Rough figures, taken from calculations and perturbed at random.

The migration barrier (in all three dimensions) obtained with approximate r2SCAN meta-GGA for Pd migration by the vacancy mechanism in TaC (Fm-3m, rock-salt, on Ta's site, paired with a vacancy of Ta) (remark: The lowest form has the vacancy as far from the guest as the definition allows, so they may repel, and be kept together only by the definition) is about 4.48 eV.
Approximate HSE06 hybrid DFT predicts the migration barrier (in all three dimensions) for diffusion of the F_O-V_O complex in rhombohedral lithium tantalate (triply positive) (remark: The guest and the vacancy have formal charges of one sign, so they may repel, and be kept together only by the definition) to be about 0.9 eV.
Note that the approximate r2SCAN meta-GGA migration barrier (within the (0 0 1) plane) for diffusion of the Cl_O-V_O complex in tetragonal tin monoxide (singly positive) is about 1.42 eV.
For the migration barrier (along [0 1 0]) for iron hopping between interstitial positions in β-gallium oxide (doubly positive, unpaired electrons: 4), the approximate HSE06 hybrid DFT value is about 0.14 eV.
Based on approximate r2SCAN meta-GGA, the migration barrier (in all three dimensions) for germanium hopping between interstitial positions in zinc-blende cadmium telluride (doubly positive) is estimated at about 0.99 eV.
The short answer is that the approximate r2SCAN meta-GGA migration barrier (in all three dimensions) for fluorine hopping between interstitial positions in rock-salt titanium nitride is about 0.87 eV.
Approximate HSE06 hybrid DFT migration barrier (in all three dimensions) for silver hopping between interstitial positions in bixbyite yttrium oxide (singly positive): 0.86 eV.
Within the approximate r2SCAN meta-GGA approximation, the migration barrier (in all three dimensions) for diffusion of the Te_Si-V_Si complex in 3C-silicon carbide (singly positive, unpaired electrons: 1) takes the value 5.96 eV.
